* Sr$_2$Ca(BO$_3$)$_2$ (space group C2/m, No. 12), (10$\bar{1}$)-oriented surface, from the bulk band edges: ML-r2SCAN ionization energy 5.3 eV
* Sr$_3$O$_2$S (space group P$\bar{3}$m1, No. 164), (11$\bar{2}$0)-oriented surface, from the bulk band edges: ML-HSE06 ionization energy 4.4 eV
* LuY$_3$S$_6$ (space group P2/c, No. 13), (111)-oriented surface, from the bulk band edges: ML-HSE06 ionization energy 6.5 eV
* Sr3As2S6 (space group C2/c), (010) surface, from the bulk band edges: ML-HSE06 ionization energy 4.7 eV